Surrogate-model predictions

estimated r²SCAN+rVV10 run on P63/mcm Hf5Ge3(0001) on R-3m PtTe(0001) finished: work of separation W_sep = 2.01 J m⁻²